Task: estimate the ML-RPBE result for the (001) Cd<sub>3</sub>BeSe<sub>4</sub> surface (I-42m, tetragonal).
Answer: RPBE-calculated adsorption energy E<sub>ads</sub> for OH 1.1 eV

Task: estimate the ML-r²SCAN+U result for Co<sub>2</sub>(SeO<sub>3</sub>)(TeO<sub>3</sub>) (R3, rhombohedral).
Answer: CBM effective mass 4 m_0

Q: What does ML-r²SCAN give for the a-SiO<sub>2</sub>/a-HfO<sub>2</sub> interface with Pr–Ge oxide interlayer (cation ratio 75:25) (remark: a learned potential made the glass; this method failed a lab check; the HfO2 is largely crystalline)?
A: The change in threshold voltage is -0.49 V.

Task: estimate the ML-r²SCAN+rVV10 result for Cd(0001) on top of YB-terminated YB<sub>2</sub>(11−21) (aluminium diboride type) (remark: this method failed a lab check).
Answer: separation work 1.7 J/m²

Task: estimate the ML-r²SCAN+rVV10 with HSE06 band edges result for Sn(100) on top of La<sub>2</sub>SiO<sub>5</sub>(−101) (X1 oxyorthosilicate type).
Answer: n-type Schottky barrier height 2.8 eV

Q: What does an ML model of a dielectric-dependent hybrid + SOC give for the Na<sub>0.5</sub>K<sub>0.5</sub>NbO<sub>3</sub>/PbGeO<sub>3</sub> heterojunction, coherently strained to (001)-oriented BaTiO<sub>3</sub> (remark: this method failed a lab check)?
A: The valence band discontinuity ΔE<sub>v</sub> (positive if higher in K<sub>0.5</sub>Na<sub>0.5</sub>NbO<sub>3</sub>) is -0.7 eV.

Task: estimate the ML-r²SCAN+rVV10 result for the (111) surface of Ba2PdZrO6 (Fm-3m).
Answer: ionization potential (IP) 4.4 eV

Task: estimate the ML-r²SCAN+rVV10 result for a bilayer of PS<sub>3</sub> (remark: this method failed a lab check).
Answer: work of adhesion (W<sub>ad</sub>) 0.21 J/m²

Q: What does ML-HSE give for YBiZn<sub>2</sub>O<sub>2</sub>S<sub>2</sub> (P4mm, tetragonal)?
A: The high-frequency dielectric constant ε<sub>∞</sub> is 7.0.

Q: What does ML-r²SCAN give for a crystalline Ti/a-HfSiO<sub>4</sub> stack (remark: a learned potential made the glass; this method failed a lab check)?
A: The gate electrode EWF is 3.9 eV.

Task: estimate the ML-r²SCAN result for a neutral N vacancy in ScTi<sub>8</sub>N<sub>11</sub> (P-1, triclinic) (N-rich).
Answer: energy of formation 2.4 eV

Q: What does an ML model of a learned potential give for amorphous La-Si-Al-O (cation ratio La:Si:Al = 44:41:15)?
A: The dens. is 4.4 g/cm3.

Q: What does ML-r²SCAN give for a LuCr/a-HfO<sub>2</sub> stack (remark: a learned potential made the glass; this method failed a lab check)?
A: The gate electrode EWF is 3.3 eV.

Q: What does ML-r²SCAN with HSE06 band edges give for MoRh3 on GaN(0001) (remark: this method failed a lab check)?
A: The n-type Schottky barrier height is 1.7 eV.

Q: What does ML-r²SCAN give for ZrPdGa (P-62c)?
A: The ρ(300 K) is 192 μΩ cm.

Q: What does ML-r²SCAN give for the (110) SrFe<sub>2</sub>Al<sub>3</sub> surface (Cmcm, orthorhombic)?
A: The electron work function is 3.1 eV.